Surrogate-model predictions

B(01$\bar{1}$2) [R$\bar{3}$m]/Si$_2$N$_2$O(110) [Cmc2$_1$]; surrogate r²SCAN+rVV10; work of separation: 3.29 J/m²
TiRu(110) [Pm$\bar{3}$m]/Ti$_5$Se$_4$(100) [I4/m]; surrogate r²SCAN+rVV10; work of separation: 1.91 J/m²
SnF$_3$(111) [Fm$\bar{3}$m]/6H SiC(0001)B; surrogate r²SCAN+rVV10; work of separation: 2.32 J/m²
Im-3m Fe(100) on Fm-3m Fe3Al(110); surrogate r²SCAN+rVV10; work of separation: 4.65 J/m²
Fm-3m K2O(111) on R-3m Al4C3(0001); surrogate r²SCAN+rVV10; work of separation: 0.33 J/m²
LuPd(110) [Pm$\bar{3}$m]/SrHg(110) [Pm$\bar{3}$m]; surrogate r²SCAN+rVV10; work of separation: 1.62 J/m²
TiN(001) deposited on ZrSi$_2$(001); surrogate r²SCAN+rVV10 (remark: this method has passed no lab check, and failed one on pairs that react); work of separation: 1.79 J/m²
BaAg$_2$(011) [Imma]/ZrB$_2$(10$\bar{1}$1) [P6/mmm]; surrogate r²SCAN+rVV10; work of separation: 1.79 J/m²
P-62m Pd2Si(0001) on Fd-3m TiW(110) [bcc (110)]; surrogate r²SCAN+rVV10; work of separation: 3.97 J/m²
Ti$_3$Al(20$\bar{2}$1) [P6$_3$/mmc]/Hf(0001) [P6$_3$/mmc]; surrogate r²SCAN+rVV10; work of separation: 4.07 J/m²
CaCO$_3$(10$\bar{1}$4) [R$\bar{3}$c]/LaBO$_3$(100) [Pnma]; surrogate r²SCAN+rVV10; work of separation: 1.24 J/m²
R-3m Ba3Nb2O8(0001) on Pnma BeAl2O4(100); surrogate r²SCAN+rVV10; work of separation: 2.1 J/m²
BaTiO$_3$(100) [Amm2]/BaCu$_2$S$_2$(100) [Pnma]; surrogate r²SCAN+rVV10; work of separation: 1.34 J/m²
Cu$_3$Au(111) [Pm$\bar{3}$m]/ZrSe$_3$(001) [P2$_1$/m]; surrogate r²SCAN+rVV10 (remark: this method failed a lab check: work of separation); work of separation: 1.1 J/m²
Cu(100) [Fm$\bar{3}$m]/Nb$_3$Au(111) [Pm$\bar{3}$n]; surrogate r²SCAN+rVV10; work of separation: 3.47 J/m²
TiAlN$_2$(110) [P4/mmm] [rock salt (100)]/ThGe(100) [Fm$\bar{3}$m]; surrogate r²SCAN+rVV10; work of separation: 1.75 J/m²
Fm-3m LaS(100) on P-3m1 Ti2O(01-11); surrogate r²SCAN+rVV10; work of separation: 1.32 J/m²
Pt$_2$Ge$_3$(100) [Pnma]/Ti$_2$InN(10$\bar{1}$0) [P6$_3$/mmc]; surrogate r²SCAN+rVV10; work of separation: 2.17 J/m²
FeCo(110) [Pm$\bar{3}$m]/CuGaO$_2$(01$\bar{1}$2) [R$\bar{3}$m]; surrogate r²SCAN+rVV10 (remark: this method failed a lab check: work of separation); work of separation: 1.83 J/m²
RuO$_2$(101) [P4$_2$/mnm]/NbRu(110) [P4/mmm]; surrogate r²SCAN+rVV10; work of separation: 4.57 J/m²
Fm-3m Co2MnGa(100) on I-4 Cu2ZnSnSe4(100); surrogate r²SCAN+rVV10 (remark: this method failed a lab check: work of separation); work of separation: 2.49 J/m²
V$_5$Si$_3$(100) [I4/mcm]/HoTe(100) [Fm$\bar{3}$m]; surrogate r²SCAN+rVV10; work of separation: 2.16 J/m²
Gd$_2$BiO$_2$(101) [I4/mmm]/YSi$_2$(001) [I4$_1$/amd]; surrogate r²SCAN+rVV10; work of separation: 1.06 J/m²
Nb$_3$Al$_2$C(110) [P4$_1$32]/KHoS$_2$(0001) [R$\bar{3}$m]; surrogate r²SCAN+rVV10 (remark: this method failed a lab check: work of separation); work of separation: 0.71 J/m²